Surrogate-model predictions for possibly hypothetical materials

Compound  Space group  Theory  Reflectance at 633 nm [%]
magnesium titanium boride MgTi2B4  Immm, No. 71  ML-r2SCAN  49.2
yttrium indium arsenide YInAs2  R-3m, No. 166  ML-r2SCAN  44.4
Ba4YRu3 intermetallic  P4/mmm, No. 123  ML-r2SCAN  48.8
CrPr9Te5O7  P4/n, No. 85  ML-r2SCAN+rVV10  22.1
Y5SiSb6  C2/m, No. 12  ML-r2SCAN+rVV10  40.0
yttrium rhodium antimonide Y3Rh2Sb3  C2/m, No. 12  ML-r2SCAN  45.7
La2Sc3Ni5  Cmcm  ML-r2SCAN  57.1
YAu2InAl4 intermetallic  P4/nmm, No. 129  ML-r2SCAN  49.1
ZrSc3  Pmm2  ML-r2SCAN  55.1
strontium silver zinc germanide Sr2Ag3ZnGe4  P-4m2, No. 115  ML-r2SCAN  53.1
Tb2Co3Ga9 intermetallic  Cmcm, No. 63  ML-r2SCAN  53.9
Sc2SiTaN4  P2/m, No. 10  ML-r2SCAN  59.4
ordered Sr2.5Ca2.5Sc6Cu  I222, No. 23  ML-r2SCAN  58.7
barium rhodium silicide BaRh2Si2  Cmmm, No. 65  ML-r2SCAN  44.8
V6NiRh intermetallic  Pm-3, No. 200  ML-r2SCAN  70.6
FeSrAsO  P4/nmm, No. 129  ML-r2SCAN  31.8
In2TiGa intermetallic  P4/mmm, No. 123  ML-r2SCAN  56.0
Co2IrPd4 intermetallic  P4/mnc, No. 128  ML-r2SCAN  70.4
yttrium iridium boride YIr3B  Pc, No. 7  ML-r2SCAN  53.5
Ca2Pd4P3  I-4m2  ML-r2SCAN  48.1
RhSb4  Im-3m  ML-r2SCAN  57.7
Sn2Fe4GeH  Pnma, No. 62  ML-r2SCAN  54.1
LaRu2Sb2  I4/mmm  ML-r2SCAN  46.8
Er3La2Rh2 intermetallic  C2/m, No. 12  ML-r2SCAN  53.4
lanthanum platinum copper silicide LaPtCuSi2  I-4m2, No. 119  ML-r2SCAN  44.4
Sc2MgAg3 intermetallic  P4/mmm, No. 123  ML-r2SCAN  54.4
Sc3Cu4Ga2 intermetallic  C2/m, No. 12  ML-r2SCAN  60.0
CaAu11Sc intermetallic  C2/m, No. 12  ML-r2SCAN  66.1
Ca2UIn10B2Ir5  P4mm, No. 99  ML-r2SCAN  55.6
yttrium silver nickel oxide YAg3Ni4O12  Im-3, No. 204  ML-r2SCAN+U  27.6
Sn3Mg3Zn8 intermetallic  P21/c, No. 14  ML-r2SCAN  73.6
Sc2As  P-4m2  ML-r2SCAN  40.6